Rough figures, taken from calculations and perturbed at random.

For the association energy (energy released on pairing) for Li_Ga¹⁺ + Li_Ga¹⁺ -> (Li_Ga-Li_Ga)²⁺ of a Li–Li defect pair (Li_Ga–Li_Ga) in monoclinic Ga2O3 (remark: the host may rearrange around Li_Ga–Li_Ga(+2)), approximate DFT-r2SCAN yields about 0.79 eV.
For the (2+/0) defect level above the top of the valence band of a La–vacancy defect pair (La_Al–Va_Al) in alpha-Al2O3 (R-3c) (remark: La_Al–v_Al(+2) can rearrange into a lower defect; the host may rearrange around La_Al–v_Al(+2); La_Al–v_Al(0) can rearrange into a lower defect; the host may rearrange around La_Al–v_Al(0); La_Al–v_Al can rearrange into a lower defect), approximate PBE0 yields 0.6 eV.
The short answer is that the approximate DFT-HSE06 energy of partitioning from In0.5Ga0.5As into In0.5Al0.5As for Cd in place of Al, Ga or In at the interface of In0.5Al0.5As on In0.5Ga0.5As(001) (1.44×10¹⁴ per cm²) is 0.16 eV.
Q: What is the approximate r2SCAN+rVV10 with HSE06 band edges conduction band offset (top layer relative to the bottom layer) for monolayer Mo0.25W0.75Se2 stacked on monolayer HfSe2? A: 1.3 eV.
In the case of Ni diffusing interstitially in orthorhombic YF3 (Pnma, charge state +2, unpaired electrons: 2), the E_m (3D, upper bound) from approximate DFT-r2SCAN is about 2.66 eV.
Using approximate DFT-HSE06, we find that the association energy (energy released on pairing) for neutral pair from neutral constituents for a Mg–H defect pair (Mg_Si–H_i) in 4H-SiC is about 3.3 eV.
For GaP on Si(001) with Pb incorporated on Si sites at the interface (impurity sheet density 1.69×10¹⁴ cm⁻²), the substitutional impurity energy in the seventh atomic plane of silicon, referenced to the principal interface site expected from approximate DFT-r2SCAN is about 0.02 eV.
We report the approximate DFT-r2SCAN E_rel (lowest found at r = 4.54 Å, q = -2, zero at the nearest pair) for an Al–Sc defect pair (Al_Hf–Sc_Hf) in monoclinic HfO2 as about 0.18 eV.
If approximate r2SCAN+rVV10 with HSE06 band edges is used for YOBr on WS2 (remark: this method failed a lab check: barrier for holes), the resulting valence band offset (bottom layer relative to the top layer) is 3.08 eV.
Based on approximate r2SCAN+rVV10 with HSE06 band edges, the valence band offset (film relative to the substrate) for the hexagonal BN(0001)/tetragonal PbTiO3(100) heterojunction is estimated at -0.95 eV.
Here the 3D migration barrier for Zr diffusing interstitially in diamond-cubic Si (Fd-3m, charge state 0, unpaired electrons: 2) (remark: At the lowest form or the saddle a carrier is only weakly bound, and spreads over much of the supercell) is given by approximate DFT-HSE06 as 2.3 eV.
With approximate DFT-HSE06, the 3D migration barrier for Va_O-mediated C_O diffusion in wurtzite ZnO (P63mc, charge state 0) is about 1.4 eV.
